Machine-learning estimates, not calculations

| compound | space group | system | functional | result |
|---|---|---|---|---|
| 4H-silicon carbide | P63mc | boron–beryllium complex (B_Si–Be_i) | ML-HSE06 | E_bind (B_Si⁻¹ + Be_i⁰ ⇌ (B_Si-Be_i)⁻¹, positive = bound) 1.05 eV |
| zinc-blende boron nitride | - | sodium–tantalum complex (Na_B–Ta_B) | estimated HSE06 | E_bind (Fermi level in the middle of the gap, positive = bound) 3.06 eV |
| monoclinic ZrO2 | P21/c | B on Zr's site next to W on Zr's site | surrogate HSE06 | E_bind (B_Zr⁰ + W_Zr⁺² ⇌ (B_Zr-W_Zr)⁺², positive = bound) 0.59 eV |
| beta-gallium(III) oxide | - | iron–nitrogen complex (Fe_i–N_i) | ML-estimated HSE06 | E_bind (Fermi level in the middle of the gap, positive = bound) 0.84 eV |
| wurtzite zinc oxide | - | tantalum–hydrogen complex (Ta_Zn–H_i) | surrogate HSE06 | E_bind (Ta_Zn⁺¹ + H_i⁺¹ ⇌ (Ta_Zn-H_i)⁺², positive = bound) -0.46 eV |
| cubic magnesium oxide (MgO) | Fm-3m | indium–lithium complex (In_Mg–Li_i) | estimated HSE06 | E_bind (neutral defects, positive = bound) 0.47 eV |
| wurtzite aluminum nitride | - | arsenic–vacancy complex (As_N–v_N) | surrogate HSE06 | E_bind (Fermi level in the middle of the gap, positive = bound) 0.6 eV |
| monoclinic hafnia | P21/c | copper–iron complex (Cu_i–Fe_i) | ML-HSE06 | E_bind (Cu_i⁺¹ + Fe_i⁰ ⇌ (Cu_i-Fe_i)⁺¹, positive = bound) 0.48 eV |
| cubic yttria | Ia-3 | nitrogen–tellurium complex (N_O–Te_O) | ML-predicted HSE06 | E_bind (N_O⁻¹ + Te_O⁰ ⇌ (N_O-Te_O)⁻¹, positive = bound) 0.27 eV |
| α-aluminum oxide | R-3c | silicon–tungsten complex (Si_Al–W_Al) | estimated HSE06 | E_bind (Si_Al⁺¹ + W_Al⁰ ⇌ (Si_Al-W_Al)⁺¹, positive = bound) 0.13 eV |
| 2H-WSe2 | P63/mmc | Nb on W's site next to interstitial Be | ML-predicted HSE06 | E_bind (Nb_W⁻¹ + Be_i⁺² ⇌ (Nb_W-Be_i)⁺¹, positive = bound) 1 eV |
| diamond cubic silicon | - | aluminum–gallium complex (Al_Si–Ga_Si) | ML-estimated HSE06 | E_bind (Fermi level at the valence band maximum, positive = bound) 0.6 eV |